## Zn2GaCs3Si2 (P1)
ML-hybrid DFT (HSE06) results
predicted electronic band gap: 0.87 eV

## In2Mg (P4/nmm)
ML-DFT (r2SCAN) results
E_f: -0.07 eV per atom

## SrBaAgSb (F-43m)
ML-r²SCAN+rVV10 results
average electron effective mass: 0.163 m_e

## Sc (0001) on top of HfC (001)
ML-r²SCAN+rVV10 results
remark: this method failed a lab check
reversible work per unit area to separate the interface into two free surfaces: 2.90 J m⁻²

## Mo (110) on top of WSi2 (101)
ML-r²SCAN+rVV10 results
remark: this method failed a lab check
reversible work per unit area to separate the interface into two free surfaces: 4.53 J m⁻²

## Pd (001) on top of corundum-structured Al2O3 (0001)
ML-r²SCAN+rVV10 with HSE06 band edges results
Ec − EF at the interface: 5.66 eV

## ScBiO (I4/mmm)
ML-DFT (r2SCAN) results
E_f: -2.22 eV per atom

## Os(0001) on Hf-ended HfB2(0001) (aluminium diboride structure)
ML-r²SCAN+rVV10 results
remark: this method failed a lab check
reversible work per unit area to separate the interface into two free surfaces: 5.93 J m⁻²

## Mg2NiFe5B2 (P4/mbm), (110) surface
ML-DFT (r2SCAN) results
E_vac − EF: 3.87 eV

## Zn2Ni15Y2 (R-3m)
ML-DFT (r2SCAN) results
modulus of rigidity (G): 77 GPa

## Rh2(TeO4)3 (R-3)
ML-DFT (r2SCAN) results
hole eff. mass: 7.8 m_e

## InNbAu2 (I-4m2)
ML-DFT (r2SCAN) results
plasma frequency: 4.07 eV

## PdAg (P63/mmc)
ML-r²SCAN, quasi-harmonic to first order results
r2SCAN-calculated average linear thermal expansivity at T = 300 K: 15.0 ×10⁻⁶ K⁻¹

## Al27Ti3LaP7 (I-43m)
ML-DFT (r2SCAN) results
modulus of rigidity (G): 46.4 GPa

## Ba2Ho(BO3)2Br (P-4n2), at 300 K
ML-DFT (r2SCAN) results
isotopically pure lattice thermal conductivity: 1.36 W/m-K

## InTi3C (Pm-3m)
ML-DFT (r2SCAN) results
electrical resistivity at 300 K: 43.9 uOhm cm

## LaBaKF6 (P-6)
ML-r²SCAN and HSE06 results
ε_inf: 2.31

## hexagonal TaB2 (0001) on top of layered LiNbO2 (0001)
ML-r²SCAN+rVV10 with HSE06 band edges results
remark: this method failed a lab check
Ec − EF at the interface: 2.23 eV

## Ti2CuIn (I4/mmm)
ML-r²SCAN+rVV10 results
predicted electronic band gap: 0.00 eV

## Ba2P2O7 (Pnma), (011) surface
ML-r²SCAN+rVV10 results
E_vac − E_VBM: 4.98 eV

## Fe2SiO4 (iron(II) orthosilicate) (P-1), Zn-on-Fe substitution
ML-r²SCAN with HSE06 band edges results
remark: further charges may be stable
(0/−) defect level above the top of the valence band: 2.09 eV

## HgRbCsBr4 (P21/m)
ML-hybrid DFT (HSE06) results
predicted electronic band gap: 3.41 eV

## non-crystalline ZrO2-Nb2O5 (molar ratio 85.1:14.9)
ML-r²SCAN+rVV10 results
remark: a learned potential made the glass
gravimetric density: 5.32 g/cm³

## Na6NCl3 (Ibca), C-on-N substitution
ML-hybrid DFT (HSE06) results
remark: further charges may be stable
(0/−) defect level above the top of the valence band: 2.33 eV

## ordered K2.625Na0.375AgTe2 (P-1)
ML-DFT (r2SCAN) results
mean κ_lat at 300 K with no phonon–isotope scattering (r2SCAN phonon BTE): 0.40 W/m-K

## Zn6Hf(211) surface (Pm-3m)
ML-RPBE results
energy of hydrogen adsorption with the revised Perdew–Burke–Ernzerhof (RPBE) functional: -0.29 eV

## Sn6GdNd3Sr2Se5O15 (P-1)
ML-DFT (r2SCAN) results
hole eff. mass: 1.22 m_e

## CrNaCs2F6 (Fm-3m)
ML-r²SCAN+U results
average electron effective mass: 8.2 m_e

## MgSrCs2I6(100) surface (P21/c)
ML-r²SCAN+rVV10 results
surface energy: 0.24 J m⁻²

## InZn2N (R-3m)
ML-DFT (r2SCAN) results
modulus of rigidity (G): 34.9 GPa

## amorphous Si61Li22Ti17 oxide
ML-r²SCAN+rVV10 results
remark: a learned potential made the glass
ΔEf: -2.95 eV per atom

## hexagonal Ti2AlC (0001) on top of stannite Cu2CdGeTe4 (110)
ML-r²SCAN+rVV10 with HSE06 band edges results
remark: this method failed a lab check
Ec − EF at the interface: 0.20 eV